{"formula": "Ba5Ta4O15", "sg": "P-3m1", "case": "O migration by the vacancy mechanism, charge: -2, path: the easiest", "xc": "ML-r2SCAN on a learned potential's paths", "migration barrier E_m [eV]": 1.29}
{"formula": "C₈H₆BrNS", "sg": "P2₁2₁2₁, no. 19", "case": "samarium substitutional on sulfur, in the growth limit that most favours this defect", "xc": "ML-r2SCAN with HSE06 band edges", "remark": "further charges may be stable", "defect formation enthalpy with the Fermi energy at midgap [eV]": 4.52}
{"formula": "Ag₂AlAsS₄", "sg": "P1, no. 1", "case": "sulfur-on-silver antisite, in the growth limit that most favours this defect", "xc": "ML-r2SCAN+rVV10 with HSE06 band edges", "remark": "further charges may be stable", "defect formation enthalpy with the Fermi energy at midgap [eV]": 1.19}
{"formula": "bilayer As2Te2S", "xc": "ML-r2SCAN+rVV10", "remark": "this method failed a lab check", "interfacial work of separation [J/m²]": 0.326}
{"formula": "glassy Ga₃₇As₂₁Te₄₂", "xc": "ML-r2SCAN+rVV10", "remark": "a learned potential made the glass", "formation energy per atom [eV atom⁻¹]": -0.21}
{"formula": "Pd(111) on ScPO4(100) (zircon structure)", "xc": "ML-r2SCAN+rVV10 with HSE06 band edges", "n-type Schottky barrier height [eV]": 2.67}
{"formula": "melt-quenched amorphous Co₇₂Fe₁₆B₁₂", "xc": "ML-r²SCAN", "remark": "a learned potential made the glass; the modulus is about 15% above a fully relaxed glass's", "elastic modulus (E) [GPa]": 163}
{"formula": "β-Al₀.₂₅In₀.₂₅Ga₁.₅O₃/β-AlGaO₃ heterojunction (substrate: β-Al₀.₅In₀.₂₅Ga₁.₂₅O₃(001))", "xc": "an ML model of a dielectric-dependent hybrid + spin-orbit coupling", "remark": "this method failed a lab check", "valence band offset (β-Al₀.₂₅In₀.₂₅Ga₁.₅O₃ relative to β-AlGaO₃) [eV]": 0.11}
{"formula": "CrSi on top of H-terminated diamond(111)", "xc": "ML-r2SCAN with HSE06 band edges", "remark": "this method failed a lab check", "n-type Schottky barrier height [eV]": 4.86}
{"formula": "glassy 73.4SiO₂–18.3Ta₂O₅–8.3TiO₂ (mol%)", "xc": "an ML model of a learned potential", "mass per unit volume [g/cc]": 3.73}
{"formula": "Mg₃Ga₂B₄C₆", "sg": "P-1, no. 2", "xc": "ML-r²SCAN", "conduction-band effective mass [mₑ]": 0.47}
{"formula": "Mn4SbTe3", "sg": "I4/mmm", "case": "(100) surface", "xc": "ML-r²SCAN", "work function φ [eV]": 4.31}